Estimated by a model fitted to DFT

| Formula | Functional | Remark | Work of separation (WoS) [J m⁻²] |
|---|---|---|---|
| trigonal CaO₂H₂(0001) covered by cubic Laves phase PrMg₂(110) | ML-predicted r2SCAN+rVV10 | this method failed a lab check: work of separation | 0.7 |
| F-43m GaAs(110) on I-42d CuGaSe2(103) | ML-predicted r2SCAN+rVV10 | - | 0.65 |
| tetragonal Nb₄O₅(100) covered by cubic Laves phase NdPt₂(110) | ML-predicted r2SCAN+rVV10 | - | 3.42 |
| orthorhombic HfSi₂(010) covered by NaCl-type NdTe(100) | ML-predicted r2SCAN+rVV10 | - | 1.88 |
| rhombohedral TlBiTe₂(0001) covered by TiSi₂(111) (Fddd) | ML-predicted r2SCAN+rVV10 | this method failed a lab check: work of separation | 0.51 |
| cubic SiGe(110) covered by tetragonal Bi₂O₂Te(103) | ML-predicted r2SCAN+rVV10 | - | 1.42 |
| monoclinic ZnSiO₃(100) covered by hexagonal NiSb(0001) | ML-predicted r2SCAN+rVV10 | this method failed a lab check: work of separation | 1.72 |
| P63/mmc Ta2GaC(0001) on P6/mmm ZrB2(0001) | ML-predicted r2SCAN+rVV10 | - | 7.81 |